Estimates, from a fitted model

Columns: ML-estimated average atomic volume [Å³]; ML-estimated melting point [kelvin]; ML-estimated formation enthalpy [eV/atom]
GaH7C3Se2 is 12.80 400 -0.10
CaAl1.4In0.6S4 is 22.7 1329 -1.53
Sb1.96Cr0.04Te3 is 31.7 860 -0.12
KCdSb is 31.9 1027 -0.46
Cr2S1.8Te1.2 is 19.44 1357 -0.70
Sr2Sb2H10CCl2O11 is 12.10 747 -1.51
Zn8Ir3Ta8 is 15.57 1770 -0.30
Ba3Bi8S15 is 26.7 1173 -0.80